{"formula": "triclinic Sr3Y3InBN", "sg": "P1", "xc": "ML-r2SCAN meta-GGA", "shear modulus [GPa]": 25}
{"formula": "body-centered cubic Nb", "case": "isolated Ag impurity", "xc": "ML-r2SCAN meta-GGA", "heat of solution from its element [eV]": 0.7}
{"formula": "monoclinic BaMgNiF6", "sg": "C2/c", "xc": "ML-HSE06 hybrid DFT", "estimated band gap [eV]": 6.5}
{"formula": "Th3Pd5-type Er3Si5", "xc": "ML-r2SCAN meta-GGA", "phonon-limited resistivity at 300 K [μΩ cm]": 50}
{"formula": "vacancy-ordered double perovskite Cs2ZrCl6", "case": "(100) face, from the bulk band edges", "xc": "ML-r2SCAN+rVV10", "ionization energy [eV]": 6.4}
{"formula": "InAs(110) contacted by AuSn4(010), lattice match 2", "xc": "ML-r2SCAN+rVV10 with HSE06 band edges", "remark": "this method failed a lab check", "electron barrier [eV]": -0.2}
{"formula": "monoclinic Sc30Ni3Ag5Pd6", "sg": "C2/m", "xc": "ML-r2SCAN meta-GGA", "plasma frequency [eV]": 1.4}
{"formula": "rhombohedral Tl2CaS2", "sg": "R-3m", "xc": "ML-r2SCAN+rVV10", "mean electron effective mass [m_e]": 0.6}
{"formula": "WNi4 in contact with GaAs(001)", "xc": "ML-r2SCAN with HSE06 band edges", "remark": "this method failed a lab check", "electron barrier [eV]": 0.7}
{"formula": "tetragonal LuNiO4", "sg": "P4/mmm", "xc": "ML-r2SCAN meta-GGA", "shear modulus [GPa]": 72}
{"formula": "triclinic CsSbBrF3", "sg": "P-1", "case": "at 300 K", "xc": "ML-r2SCAN meta-GGA", "isotopically pure lattice thermal conductivity [W/(m K)]": 0.5}
{"formula": "In0.4375Ga0.5625As0.125P0.875/AlP interface on a (001) AlAs0.875Sb0.125 substrate", "xc": "ML-HSE06 with spin–orbit coupling", "remark": "this method failed a lab check", "electron barrier from the first layer into the second [eV]": -0.4}
{"formula": "Sc3Pd4P4", "sg": "Immm", "xc": "ML-HSE06 hybrid DFT", "estimated band gap [eV]": 0.0}
{"formula": "tetragonal Hf3GeO8", "sg": "I-42m", "xc": "ML-r2SCAN meta-GGA", "remark": "without LO-TO splitting", "highest zone-center phonon frequency [cm-1]": 771}
{"formula": "hexagonal FePdGe", "sg": "P-62m", "case": "(11-21) face", "xc": "ML-RPBE", "adsorption energy of CH3 by RPBE [eV]": 0.7}
{"formula": "triclinic Sc11Nb3O24", "sg": "P1", "xc": "ML-r2SCAN meta-GGA", "static dielectric constant": 30}
{"formula": "B-Si-Al-O-N glass (cation ratio B:Si:Al = 73:18:9, N/(N+O) = 0.5)", "xc": "ML-r2SCAN+rVV10", "remark": "a learned potential made the glass", "Young's modulus [GPa]": 94}
{"formula": "monoclinic Sb2GaSe2", "sg": "C2/m", "case": "Ga–Sb exchange defect, charge: 0", "xc": "ML-r2SCAN+rVV10", "energy to exchange two nearby atoms [eV]": 1.5}
{"formula": "monoclinic GaIrO3", "sg": "P21/c", "xc": "ML-r2SCAN meta-GGA", "estimated band gap [eV]": 1.1}
{"formula": "triclinic FrRb4TaO8", "sg": "P-1", "xc": "ML-TASK", "estimated band gap [eV]": 4.2}
{"formula": "LaAl8Bi3O18", "sg": "P2/c", "xc": "ML-evGW0", "estimated band gap [eV]": 5.4}
{"formula": "orthorhombic NbO(PO4)", "sg": "Pnma", "case": "at 300 K", "xc": "ML-r2SCAN meta-GGA", "isotopically pure lattice thermal conductivity [W/(m K)]": 4}
{"formula": "orthorhombic ZrRe", "sg": "Cmmm", "case": "(131) face", "xc": "ML-r2SCAN meta-GGA", "surface energy [J/m2]": 2.5}
{"formula": "orthorhombic ZrO3", "sg": "Pna21", "xc": "ML-r2SCAN+rVV10", "estimated band gap [eV]": 3.2}
{"formula": "monoclinic Ir5In2B4", "sg": "Cm", "case": "(001) face", "xc": "ML-RPBE", "adsorption energy of N by RPBE [eV]": 0.6}
{"formula": "RhBi2 in contact with Ge(111)", "xc": "ML-r2SCAN with HSE06 band edges", "remark": "this method failed a lab check", "electron barrier [eV]": 0.6}
{"formula": "triclinic SnSb2Se5", "sg": "P1", "xc": "ML-r2SCAN+rVV10", "formation energy [eV/atom]": -0.3}
{"formula": "crystalline HfYN2 gate electrode on a-HfO2, with 4.5 interfacial O atoms per nm²", "xc": "ML-r2SCAN meta-GGA", "remark": "a learned potential made the glass", "unrelaxed work of separation [J/m²]": 4.8}
{"formula": "Pnma Ni2Si(001) on Pnma SrIn2O4(100)", "xc": "ML-r2SCAN+rVV10 with HSE06 band edges", "remark": "this method failed a lab check", "electron barrier [eV]": 0.3}
{"formula": "rhombohedral SrNi2Al", "sg": "R-3m", "case": "(10-14) face", "xc": "ML-BEEF-vdW, on RPBE's structures", "adsorption energy of H by BEEF-vdW [eV]": -0.6}
{"formula": "orthorhombic KLa6BiC5O21", "sg": "P212121", "case": "(001) face", "xc": "ML-r2SCAN meta-GGA", "surface energy [J/m2]": 0.7}
{"formula": "Ga–Ge–Se glass (7 at.% Ga, 32 at.% Ge and 61 at.% Se)", "xc": "ML-r2SCAN+D3", "remark": "a learned potential made the glass", "formation energy [eV/atom]": -0.3}